formula; space group; system; functional; remark; result
LaSe on AlGaAs2(001); -; -; ML-r2SCAN meta-GGA; -; areal energy density of the interface 0.32 J m-2
ZrNi2Ga–diamond (110) interface; -; -; ML-r2SCAN meta-GGA; -; areal energy density of the interface 3.68 J m-2
Li2CuPt4; P4/mmm; (111) surface; ML-r2SCAN meta-GGA; -; work function Φ 4.38 eV
tetragonal MoO2 (001)/rock-salt SrPo (100); -; -; ML-r2SCAN+rVV10; this method failed a lab check; interfacial work of separation 0.91 J m-2
lanthanum sulfide (LaS); Fm-3m; (210) facet; ML-r2SCAN meta-GGA; -; work function Φ 2.11 eV
PbSnTe2; R3m; Pb vacancy; ML-HSE06 hybrid DFT; further charges may be stable; charge-state transition level (0/-) referenced to the VBM 0.01 eV
interface of Ba0.5Pb0.5TiO3 with K0.5Ag0.5TaO3, (001) orientation, at the in-plane lattice constant of YIn0.75Lu0.25O3; -; -; an ML model of a dielectric-dependent hybrid + spin-orbit coupling; this method failed a lab check; CBO (K0.5Ag0.5TaO3 relative to Ba0.5Pb0.5TiO3) 0.36 eV
KGaGeO4; P31c; -; ML-HSE06 hybrid DFT; -; predicted energy gap 5.19 eV
lithium strontium nitride (LiSrN); P4_2/mmc; (001) facet, from the bulk band edges; ML-r2SCAN meta-GGA; -; valence band maximum below the vacuum level 1.82 eV
amorphous Si84K16 oxynitride with 59% N; -; -; ML-r2SCAN with HSE06's shift; "a learned potential made the glass; this method failed a lab check"; predicted Tauc-plot optical bandgap 4.79 eV
AgBaSbSe3; P21/m; -; ML-r2SCAN+rVV10; -; rigidity modulus 20.0 GPa
NiSi2 (111)/1L WS2 contact; -; -; ML-r2SCAN+rVV10; -; Wad (unrelaxed) 0.35 J m-2